A fitted model's guesses (not first-principles results):

Task: estimate the ML-r²SCAN+rVV10 and r²SCAN result for Ra5OSe4 in I4.
Answer: maximum e33 over all directions 0.33 C/m²

Q: What does ML-r2SCAN give for La3Pd3Ru7Pt in I4mm?
A: The ρλ product along the least favorable axis is 50 ×10⁻¹⁶ Ω m².